Estimated by a model fitted to DFT

Q: What does ML-estimated HSE06 give for the 1NN complex of one P atom in place of a host Hf atom with a vacancy left by a missing Hf atom in Hf0.5Zr0.5O2 in hafnia's polar orthorhombic form, with Hf and Zr in alternate (001) planes?
A: The complex binding energy for total charge +1 is 0.89 eV.

Q: What does ML-HSE06 give for a complex of silicon on the hafnium site and a manganese atom at an interstitial site in monoclinic HfO2 [P21/c]?
A: The binding energy (positive if they attract) (Fermi level at mid-gap) is 1.54 eV.

Task: estimate the ML-predicted HSE06 result for the 1NN complex of substitutional Nb on the Ga site with Ag on the Ga sublattice in wurtzite GaN.
Answer: binding energy (positive if they attract) (between neutral defects) 4.37 eV

Q: What does surrogate HSE06 give for a C_N substitution next to interstitial Na in BN [F-43m]?
A: The binding energy of the complex formed via C_N(-1) + Na_i(+1) → C_N–Na_i(0) is 1.1 eV.

Q: What does estimated HSE06 give for C at an O site paired with Sb replacing a Ge atom in rutile GeO2?
A: The binding energy (positive if they attract) (between neutral defects) is 2.39 eV.

Q: What does surrogate HSE06 give for the 1NN complex of the K_i defect with substitutional Pd on the C site in 4H-SiC [P63mc]?
A: The complex binding energy with E_F at the conduction band's bottom is 1.42 eV.

Task: estimate the ML-estimated HSE06 result for the nearest-neighbour configuration of As on the O sublattice and Al at a site normally held by Zn in wurtzite ZnO.
Answer: binding energy (positive if they attract) (between neutral defects) 1.69 eV

Task: estimate the ML-predicted HSE06 result for P on F's site next to interstitial F in fluorite CaF2.
Answer: neutral binding energy 4.14 eV

Q: What does estimated HSE06 give for a S_O substitution beside Cd in place of one In atom in c-In2O3?
A: The complex binding energy, Cd_In(-1) + S_O(+4) → Cd_In–S_O(+3) is 2.49 eV.

Task: estimate the ML-predicted HSE06 result for a defect pair of a Be antisite on the O site and a vanadium interstitial in wurtzite BeO.
Answer: binding energy for EF = Ev + Eg/2 (> 0 is attractive) 4.77 eV

Task: estimate the ML-HSE06 result for a N atom at an interstitial site beside a Mg_C substitution in C [Fd-3m].
Answer: pair binding energy (Mg_C(0) + N_i(+1) → Mg_C–N_i(+1)) 4.59 eV

Q: What does ML-HSE give for a defect pair of vanadium in an interstitial position and a niobium-for-hafnium substitution in tetragonal hafnium silicate (HfSiO4) [I41/amd]?
A: The binding energy (positive if they attract) (Nb_Hf(-1) + vanadium_i(-2) → Nb_Hf–vanadium_i(-3)) is 0.82 eV.

Task: estimate the estimated HSE06 result for the Ga_Zr-Re_Zr pair in monoclinic ZrO2.
Answer: neutral complex dissociation energy 3.27 eV

Task: estimate the ML-HSE06 result for one Mg atom in place of a host Ga atom as a nearest neighbour of the Cu interstitial in zinc-blende GaAs [F-43m].
Answer: binding energy (positive if they attract) (Mg_Ga(-1) + Cu_i(+1) → Mg_Ga–Cu_i(0)) 0.5 eV

Q: What does ML-HSE06 give for a single Cr interstitial with the Ni-on-Al substitution as its nearest neighbour in α-Al2O3?
A: The binding energy (positive if they attract) (Ni_Al(0) + Cr_i(+3) → Ni_Al–Cr_i(+3)) is 0.46 eV.

Q: What does ML-HSE06 give for a nearest-neighbor pair of an extra, interstitial carbon atom and a Nb_Sn substitution in rutile SnO2?
A: The binding energy of the neutral pair is 0.72 eV.